These calculated values have been blurred a little, so none is exact.

Within the approximate r²SCAN approximation, the GB segregation energy at the energetically preferred site for Cr in Mo at 550 K takes the value about -0.78 eV.
For a system consisting of the Ca–vacancy pair moving on the Ga sublattice in wurtzite GaN (q = -4) (remark: The guest and the vacancy have formal charges of one sign, so they may repel, and be kept together only by the definition), the approximate r²SCAN energy barrier for migration within the (0 0 1) plane is 2.15 eV.
Modelling a pair made of a vacancy on the Y sublattice and a Ge atom occupying an Y lattice site in cubic Y2O3 (Ia-3) with approximate r²SCAN, one finds that the E(d = 5.31 Å) − E(nearest pair) for q = -2 (lowest found) is about 0.9 eV.
Property: E_mig for 3D diffusion; system: Ru migration by the interstitial mechanism in CdTe (F-43m, zinc-blende, charge +2, unpaired electrons: 4) (remark: The search reached its limit of time before it had tried every likely hop, so a lower path is likelier than usual); approximate r²SCAN value: 0.40 eV.
Checked the approximate HSE06 pairing energy (neutral pair from neutral constituents, positive means attraction) for a pair made of a Si atom occupying an As lattice site and an In atom occupying a Ga lattice site in zinc-blende GaAs (remark: In_Ga–Si_As(0) may not be converged) and got -0.2 eV.
In this work, the E_seg (bulk → site) for As in a void on the film side of the a-Ti0.50Si0.50/Si interface (wide sample 2, site 2, coordinated by 3 Ti and 7 Si) at the approximate r2SCAN (VASP, relaxed) level is about -1.0 eV.
Going by approximate PBE0, the pairing energy (Ta_Hf^{4-} + Zr_Hf^{0} -> (Ta_Hf–Zr_Hf)^{4-}, positive means attraction) for a pair made of a Zr atom occupying a Hf lattice site and a Ta atom occupying a Hf lattice site in HfO2 (Pca21) (remark: some electrons of Ta_Hf–Zr_Hf(-4) may be the host's own; some electrons of Ta_Hf(-4) may be the host's own) should be about 0.2 eV.
The value we adopt for the approximate r²SCAN segregation energy from bulk Ge of the Ge/Si(110) heterostructure with an interfacial Ge or Si atom replaced by Bi (0.8 x 10^14 cm^-2) is about -0.03 eV.
Approximate HSE06 with spin–orbit coupling predicts the barrier height for electrons going from the first layer to the second layer for the InAlP (81.25% In)/InP interface grown on InP(001) to be about -0.31 eV.
Approximate r2SCAN+rVV10 | cubic Ba3SnO(110)/cubic LaRu2(110) | ideal work of separation | 1.85 J m⁻²
Question: For aluminum substituted for gallium or indium at the interface between In0.25Ga0.75N and the GaN(0001) substrate (2.85 x 10^14 cm^-2), what is the energy change on moving the impurity from the main interface site to the Ga site in the second atomic layer of In0.25Ga0.75N in approximate HSE06? Answer: about 0.0 eV.
